Estimates, from a fitted model

Columns: ML-estimated work function [electronvolts]; ML-estimated θ_D [K]; ML-estimated tensile modulus [gigapascals]; ML-estimated bulk modulus B [GPa]; ML-estimated volume per atom [Å^3]
SiTa$_2$Te$_4$ = 4.4 189 70 49.0 25.9
Ir$_{0.92}$Pt$_{0.08}$P$_{0.96}$ = 5.3 332 237 244 14.39
As$_2$O$_4$Sn [R$\bar{3}$m] = 5.3 263 52 34.0 15.76
La0.06Pr0.94B6 = 2.9 688 268 170 10.13
titanium dinitride = 4.2 904 472 306 8.62
Cr$_3$S$_{0.2}$Te$_{3.8}$ = 5.4 206 67 44.3 23.4
Pd$_3$S$_2$ = 5.3 271 98 121 16.36